Estimates, from a fitted model

Columns: ML-estimated forbidden gap [eV]; ML-estimated heat of formation [eV/atom]; ML-estimated volume per atom [Å³ per atom]; ML-estimated compression modulus [GPa]
ScCuTe2: 0.54 -0.92 25 47.1
Na3AlCrO6: 2.39 -2.28 12.5 57
BaAsS3 (space group P21/c): 2.80 -1.19 27 26.8
Ca0.75Sr2.25SbN: 1.22 -1.12 27 52
Cu2GeS0.9Se2.1: 1.13 -0.32 21 70
YSbO3.6Te0.4: 3.00 -2.44 15.8 78
K3Mn1.98Ni0.02SbO6: 2.52 -1.95 14.2 85
Nb2Na2P3Ta3O9: 1.32 -2.36 14.1 112